compound	symmetry	theory	bulk modulus B [GPa]
Zn2In2GaAs3Te2	P1	ML-r2SCAN+rVV10	57
Ca1 In1 Rh1	No. 189	ML-r2SCAN meta-GGA	79
Cu3 Mn1 Pt2 Zr12	No. 166	ML-r2SCAN meta-GGA	116
C1 N2 Tc7	No. 187	ML-r2SCAN meta-GGA	359